compound & space group & theory & mean electron mass [m_e] \\
\hline
InCeSeS2 & P21/m & ML-r2SCAN+rVV10 & 3 \\
LiMnO5As & P-1 & ML-r2SCAN+U & 2.4 \\
C4H24B2MgN4 & P21212 & ML-r2SCAN+rVV10 & 0.9 \\
WP4Se13 & P-1 & ML-r2SCAN+rVV10 & 2.6 \\